# Estimates from a network trained on simulations for materials that may not exist (not calculations)

monoclinic Ti3Si3Ni4N4 in P21/m, monoclinic, neutral nickel vacancy defect, Ni-rich
functional: ML-r²SCAN
defect formation energy: 1.17 eV

CaFeO3 in R-3c, (21-31) surface
functional: ML-r²SCAN
r²SCAN adsorption energy of H: -1.89 eV